Q: What does ML-HSE06 give for Ti3PtO7 [C2221, No. 20]?
A: The predicted VBM–CBM gap is 1.99 eV.